## Ti2Zn3BiF17 (space group C222_1, no. 20), titanium–zinc anti-site defect pair, charge: 0
ML-r²SCAN results
formation energy of a pair of neighbouring anti-site defects: 0.85 eV

## FeCr7 (space group Fmmm), Cr and Fe on each other's sites, charge: 0
ML-r²SCAN results
formation energy of a pair of neighbouring anti-site defects: -0.07 eV

## zinc metasilicate (space group Pmma, no. 51), zinc–silicon anti-site defect pair, charge: 0
ML-r2SCAN+rVV10 results
formation energy of a pair of neighbouring anti-site defects: 2.63 eV

## MgZnBeO3 (space group Cmc21), Be and Mg on each other's sites, charge: 0
ML-r²SCAN results
formation energy of a pair of neighbouring anti-site defects: 0.49 eV

## V2CrPt9 (space group P4/mmm, no. 123), platinum–chromium anti-site defect pair, charge: 0
ML-r²SCAN results
formation energy of a pair of neighbouring anti-site defects: 0.34 eV

## SrNi5P2 (space group C2/m), Ni and Sr on each other's sites, charge: 0
ML-r²SCAN results
formation energy of a pair of neighbouring anti-site defects: 4.01 eV

## C14H7ClN4O5 (space group P-1), Cl and C on each other's sites, charge: 0
ML-r²SCAN results
formation energy of a pair of neighbouring anti-site defects: 2.67 eV

## Ag6BiTe12 (space group Fm-3m, no. 225), bismuth–silver anti-site defect pair, charge: 0
ML-r²SCAN results
formation energy of a pair of neighbouring anti-site defects: 0.37 eV

## NaBiCr4O14 (space group I4), Na and Bi on each other's sites, charge: 0
ML-r²SCAN results
formation energy of a pair of neighbouring anti-site defects: 0.41 eV

## RuS (space group P-6m2), Ru and S on each other's sites, charge: 0
ML-r²SCAN results
formation energy of a pair of neighbouring anti-site defects: 4.87 eV

## Fe4V2C5 (space group C2/m), V and Fe on each other's sites, charge: 0
ML-r²SCAN results
formation energy of a pair of neighbouring anti-site defects: 0.23 eV

## Li2F (space group P-3m1, no. 164), lithium–fluorine anti-site defect pair, charge: 0
ML-r²SCAN results
formation energy of a pair of neighbouring anti-site defects: 3.08 eV